Approximate values from a learned model for possibly hypothetical materials (not calculations)

| formula | theory | remark | result |
|---|---|---|---|
| amorphous Si95Hf5 oxynitride with 66% N | ML-r2SCAN with HSE06's shift | a learned potential made the glass; this method failed a lab check | estimated band gap energy by the Tauc method 4.3 eV |
| P63/mmc InGaO3(11-20) on Fm-3m LuN(100) | ML-r2SCAN+rVV10 with HSE06 band edges | - | VBO (film relative to the substrate) -2.6 eV |